| crystal | theory | remark | mass density ρ_m [g/cc] |
|---|---|---|---|
| amorphous La71Hf14Mg9Al6 oxide | ML-r2SCAN+rVV10 | a learned potential made the glass | 6.40 |
| amorphous (HfO2)0.81(SiO2)0.103(BaO)0.062(La2O3)0.026 | ML-r2SCAN+rVV10 | a learned potential made the glass | 8.27 |
| amorphous (Ta2O5)0.685(Nb2O5)0.117(HfO2)0.198 | ML-r2SCAN+rVV10 | a learned potential made the glass | 7.22 |
| amorphous Ir63Si22B15 oxide | ML-r2SCAN+rVV10 | a learned potential made the glass | 6.24 |
| amorphous Ge29Te14S57 (at.%) | ML-r2SCAN+rVV10 | a learned potential made the glass | 3.20 |
| amorphous Ge22Sb24S54 (at.%) | ML-r2SCAN+rVV10 | a learned potential made the glass | 3.83 |
| amorphous Ta58Ti26Hf16 oxide | ML-r2SCAN+rVV10 | a learned potential made the glass | 7.09 |
| amorphous Ga34Zr31Zn26Hf9 oxide | ML-r2SCAN+rVV10 | a learned potential made the glass | 5.84 |
| amorphous (Ga2O3)0.25(SiO2)0.5(ZrO2)0.25 | ML-r2SCAN+rVV10 | a learned potential made the glass | 3.83 |
| amorphous Si0.82Mg0.18O0.512N0.872 | ML-r2SCAN+rVV10 | a learned potential made the glass | 2.88 |
| amorphous (TeO2)0.724(SrO)0.195(P2O5)0.081 | ML-r2SCAN+rVV10 | a learned potential made the glass | 5.01 |
| amorphous Hf69Si22Al9 oxynitride with 28% N | ML-r2SCAN+rVV10 | a learned potential made the glass | 7.86 |
| amorphous (Sc2O3)0.342(PbO)0.658 | ML-r2SCAN+rVV10 | a learned potential made the glass | 6.44 |
| amorphous Sn7Ge18As27Se48 (at.%) | ML-r2SCAN+rVV10 | a learned potential made the glass | 4.66 |
| amorphous Zr0.34Hf0.32P0.31Sc0.03O0.94N0.8 | ML-r2SCAN+rVV10 | a learned potential made the glass | 6.16 |
| amorphous (TeO2)0.559(SiO2)0.204(ZrO2)0.161(Al2O3)0.075 | ML-r2SCAN+rVV10 | a learned potential made the glass | 4.61 |
| amorphous As59S41 (at.%) | ML-r2SCAN+rVV10 | a learned potential made the glass | 3.60 |
| amorphous Si59Co41 | ML-r2SCAN | a learned potential made the glass | 5.80 |
| Co44Ta29Ni12Si15 glass (at.%) | ML-r2SCAN | a learned potential made the glass | 11.65 |
| amorphous (WO3)0.47(TeO2)0.28(BaO)0.25 | ML-r2SCAN+rVV10 | a learned potential made the glass | 5.87 |
| amorphous Pb24Se56Si20 | ML-r2SCAN+rVV10 | a learned potential made the glass | 5.09 |
| amorphous Ni36Si26Sb15Se23 (at.%) | ML-r2SCAN+rVV10 | a learned potential made the glass | 5.44 |
| amorphous Ni67S23Nb10 | ML-r2SCAN | a learned potential made the glass | 7.73 |
| amorphous Ga40As12Sb6Se42 | ML-r2SCAN+rVV10 | a learned potential made the glass | 5.02 |